Calculated results with some random noise added

monoclinic HfO2, Lu_Hf-Lu_Hf by approximate hybrid DFT (HSE06) (remark: the host may rearrange around Lu_Hf–Lu_Hf(+1); a lower state of Lu_Hf–Lu_Hf(+1) may be missing; the host may rearrange around Lu_Hf–Lu_Hf(0)) -> ε(1+/0) − Ev 0.46 eV
sapphire (Al2O3), Zn_Al-Si_Al by approximate hybrid DFT (HSE06) -> ε(1+/0) − Ev 0.73 eV